Compound	Symmetry	Case	Functional	Remark	Result
YNa16B15Se32	I-4	(100) facet	ML-DFT (r2SCAN)	-	γ_surf 0.31 J m⁻²
RaSr2Sb2	P-3m1	-	ML-r²SCANh	without LO-TO splitting	top zone-centre optical mode 131 cm^-1
Ga6AtO12	R-3	-	ML-DFT (r2SCAN)	-	predicted Eg 0.03 eV
NiAg3Al6	Pnnm	-	ML-r²SCAN+rVV10	-	modulus of rigidity 54 GPa
CuPd(110) on YPO4(100) (zircon structure)	-	-	ML-r²SCAN+rVV10 with HSE06 band edges	-	Schottky barrier Φn 4.00 eV
Ra2Ca2As2O	I4/mmm	at 300 K	ML-r²SCAN+rVV10	-	lattice thermal conductivity κl in the absence of isotopic disorder 3.4 W m⁻¹ K⁻¹
amorphous barium scandium oxide (Ba0.52Sc0.48O1.24)	-	-	ML-DFT (r2SCAN)	a learned potential made the glass	static dielectric constant 16.8
Ti12MnC6	R-3	(11-20) surface	ML-DFT (r2SCAN)	-	WF 3.24 eV
YTiNbO6	Cm	-	ML-r²SCANh	-	static k value 24.3
Sc4Se5	C2/m	(100) facet	ML-r²SCAN+rVV10	-	WF 3.24 eV
monolayer BiOI on Au(111)	-	-	ML-r²SCAN+rVV10 with HSE06 band edges	this method failed a lab check	Schottky barrier Φn -0.23 eV
W2Be5Ga4	Fmmm	-	ML-DFT (PBEsol)	-	predicted Eg 0.00 eV
BaSrSnS4	C2/c	-	ML-hybrid DFT (HSE06)	-	predicted Eg 3.38 eV
β-(InxGa1−x)2O3 (x = 0.25)–β-(AlxGa1−x)2O3 (x = 0.125) heterointerface grown on β-Ga2O3(−201)	-	-	an ML model of a dielectric-dependent hybrid+SOC	this method failed a lab check	ΔEv (β-In0.5Ga1.5O3 relative to β-Al0.25Ga1.75O3) 0.33 eV
Ca2Pt4InGa3	P-4m2	-	ML-DFT (r2SCAN)	-	predicted Eg 0.00 eV
SrMgBeAs2	P-1	Se_As	ML-DD-RSH-CAM	further charges may be stable	(+/0) level relative to the valence band maximum 1.63 eV